Estimated by a model fitted to DFT

According to surrogate r2SCAN+rVV10, cubic LaMg3(111) with a hexagonal Pt2B(0001) overlayer has an ideal work of separation (W_sep) of 3.32 J m⁻².
According to surrogate r2SCAN+rVV10, Al(111)/zircon-type YVO4(110) (remark: this method failed a lab check: a work of adhesion's change between two substrates) has a separation work of 0.81 J m⁻².